Estimated by a model fitted to DFT

Within estimated r2SCAN+rVV10, Fm-3m SnTe(111) on P42/mnm TiO2(100) is found to have a work of separation of 0.41 J/m².
Tl(0001)/Ga₂O₃(0001) (corundum type) was studied in estimated r2SCAN+rVV10 (remark: this method failed a lab check: a work of adhesion's change between two substrates), where its work of separation equals 0.84 J/m².
Within estimated r2SCAN+rVV10, P63/mmc Nb2GaC(0001) on Im-3m Nb(110) is found to have a work of separation of 5.05 J/m².
rhombohedral RbSmO₂(10-14) on orthorhombic HfGeTe₄(010) was studied in estimated r2SCAN+rVV10, where its work of separation equals 0.45 J/m².
Within estimated r2SCAN+rVV10, fcc Rh(111) on L12 NbRh₃(100) is found to have a work of separation of 5.48 J/m².
Within estimated r2SCAN+rVV10, Fm-3m Ir(111) on Ccce AuSn4(001) is found to have a work of separation of 2.48 J/m².
Within estimated r2SCAN+rVV10, monoclinic TaTe₂(20-1) on fcc Ag(111) is found to have a work of separation of 0.96 J/m².
Within estimated r2SCAN+rVV10, Pm-3m ScPd3(110) on Pm-3m FeNi3(110) is found to have a work of separation of 3.4 J/m².